Machine-learning estimates, not calculations

crystal	symmetry	case	method	result
β-silicon nitride	#176	Mn–Al defect pair (Mn$_{\mathrm{Si}}$–Al$_{\mathrm{Si}}$)	surrogate HSE06	E$_b$ ((Al$_{\mathrm{Si}}$-Mn$_{\mathrm{Si}}$)[-1] from Al$_{\mathrm{Si}}$[-1] + Mn$_{\mathrm{Si}}$[0], > 0 is attractive) 0.1 eV
rhombohedral LaAlO3	R-3c	As on O's site next to Si on Al's site	ML-estimated HSE06	E$_b$ ((As$_{\mathrm{O}}$-Si$_{\mathrm{Al}}$)[+8] from As$_{\mathrm{O}}$[+7] + Si$_{\mathrm{Al}}$[+1], > 0 is attractive) -0.88 eV
alpha-quartz GeO2	P3121	Ba on Ge's site next to N on O's site	ML-HSE06	E$_b$ ((Ba$_{\mathrm{Ge}}$-N$_{\mathrm{O}}$)[-1] from Ba$_{\mathrm{Ge}}$[-1] + N$_{\mathrm{O}}$[0], > 0 is attractive) 1.58 eV
beta-gallium(III) oxide	#12	Re–Fe defect pair (Re$_{\mathrm{Ga}}$–Fe$_{\mathrm{Ga}}$)	ML-predicted HSE06	E$_b$ (neutral pair from neutral constituents, > 0 is attractive) 0.37 eV
theta-aluminum oxide	-	Se–As defect pair (Se$_{\mathrm{O}}$–As$_{\mathrm{Al}}$)	ML-estimated HSE06	E$_b$ (Fermi energy at the conduction band edge, > 0 is attractive) 1.02 eV
4H-silicon carbide	-	Li–B defect pair (Li$_{\mathrm{Si}}$–B$_{\mathrm{Si}}$)	ML-predicted HSE06	E$_b$ ((B$_{\mathrm{Si}}$-Li$_{\mathrm{Si}}$)[+1] from B$_{\mathrm{Si}}$[0] + Li$_{\mathrm{Si}}$[+1], > 0 is attractive) 0.98 eV
zinc telluride (ZnTe)	#216	Sb–Al defect pair (Sb$_{\mathrm{Zn}}$–Al$_{\mathrm{Zn}}$)	ML-HSE06	E$_b$ (Fermi energy at the conduction band edge, > 0 is attractive) 0.49 eV
monoclinic zirconium dioxide	-	La–Be defect pair (La$_{\mathrm{Zr}}$–Be$_{\mathrm{Zr}}$)	ML-predicted HSE06	E$_b$ ((Be$_{\mathrm{Zr}}$-La$_{\mathrm{Zr}}$)[-3] from Be$_{\mathrm{Zr}}$[-2] + La$_{\mathrm{Zr}}$[-1], > 0 is attractive) 0.28 eV
2H-tungsten disulphide	-	F–Sc defect pair (F$_{\mathrm{i}}$–Sc$_{\mathrm{W}}$)	ML-HSE06	E$_b$ (neutral pair from neutral constituents, > 0 is attractive) 0 eV
c-silicon	-	Pt–Mn defect pair (Pt$_{\mathrm{Si}}$–Mn$_{\mathrm{Si}}$)	surrogate HSE06	E$_b$ ((Mn$_{\mathrm{Si}}$-Pt$_{\mathrm{Si}}$)[-1] from Mn$_{\mathrm{Si}}$[0] + Pt$_{\mathrm{Si}}$[-1], > 0 is attractive) 1.15 eV
zincblende cadmium telluride	#216	Na–Br defect pair (Na$_{\mathrm{Cd}}$–Br$_{\mathrm{Te}}$)	ML-estimated HSE06	E$_b$ ((Br$_{\mathrm{Te}}$-Na$_{\mathrm{Cd}}$)[0] from Br$_{\mathrm{Te}}$[+1] + Na$_{\mathrm{Cd}}$[-1], > 0 is attractive) 0.74 eV
wurtzite zinc(II) oxide	#186	Zn–Fe defect pair (Zn$_{\mathrm{i}}$–Fe$_{\mathrm{i}}$)	ML-predicted HSE06	E$_b$ ((Fe$_{\mathrm{i}}$-Zn$_{\mathrm{i}}$)[+1] from Fe$_{\mathrm{i}}$[0] + Zn$_{\mathrm{i}}$[+2] + e⁻, > 0 is attractive) 0.45 eV
hexagonal boron nitride	-	Zr–B defect pair (Zr$_{\mathrm{B}}$–B$_{\mathrm{N}}$)	surrogate HSE06	E$_b$ ((B$_{\mathrm{N}}$-Zr$_{\mathrm{B}}$)[+3] from B$_{\mathrm{N}}$[+1] + Zr$_{\mathrm{B}}$[+1] + h⁺, > 0 is attractive) 1.08 eV
bixbyite yttria	-	Sn–Cd defect pair (Sn$_{\mathrm{Y}}$–Cd$_{\mathrm{Y}}$)	ML-estimated HSE06	E$_b$ (Fermi energy at the conduction band edge, > 0 is attractive) -0.69 eV
bixbyite indium(III) oxide	-	interstitial vanadium atom complexed with a Mo-on-In substitution	surrogate HSE06	E$_b$ ((Mo$_{\mathrm{In}}$-vanadium$_{\mathrm{i}}$)[+3] from Mo$_{\mathrm{In}}$[+1] + vanadium$_{\mathrm{i}}$[+2], > 0 is attractive) -0.49 eV
low quartz (silicon dioxide)	-	Cu–N defect pair (Cu$_{\mathrm{i}}$–N$_{\mathrm{O}}$)	ML-estimated HSE06	E$_b$ ((N$_{\mathrm{O}}$-Cu$_{\mathrm{i}}$)[0] from N$_{\mathrm{O}}$[-1] + Cu$_{\mathrm{i}}$[+1], > 0 is attractive) 2.01 eV